{"compound": "rhombohedral CuIn15O24", "space_group": "R-3, no. 148", "system": "oxygen vacancy migration, ion charge: 1, path: the easiest", "method": "ML-HSE06 on a learned potential's paths", "migration energy ΔE_m [eV]": 1.0}
{"compound": "amorphous Sb30Te38Se32", "method": "an ML model of a learned potential", "density (d) [g/cm^3]": 5.6}
{"compound": "Mo3Ca on amorphous ZrO2", "method": "ML-r2SCAN", "remark": "a learned potential made the glass; this method failed a lab check", "effective work function [eV]": 3.6}
{"compound": "orthorhombic LiInGaHSe3", "space_group": "Cmce, no. 64", "system": "temperature: 300", "method": "ML-r2SCAN", "isotope-pure κ_ph at T = 300 K, averaged over directions (BTE, r2SCAN) [W/m-K]": 3.2}
{"compound": "(0001) hexagonal Ba2RhGa3 surface", "space_group": "P6_3/mmc, no. 194", "method": "ML-r2SCAN", "surface energy per unit area [J m-2]": 0.5}
{"compound": "hexagonal Sr4Nb2O9", "space_group": "P6_3/m, no. 176", "method": "ML-r2SCAN", "estimated E_gap [eV]": 4.4}
{"compound": "amorphous Si28.5La10.3Al2.5O24.1N34.7", "method": "ML-r²SCAN+rVV10", "remark": "a learned potential made the glass", "mass per unit volume [g/cm^3]": 4.0}
{"compound": "β-Al0.75In0.25GaO3/β-Al1.5In0.5O3 on β-Al0.75Ga1.25O3(001)", "method": "an ML model of a dielectric-dependent hybrid+SOC", "remark": "this method failed a lab check", "VBM of β-Al0.75In0.25GaO3 relative to β-Al1.5In0.5O3 [eV]": 0.2}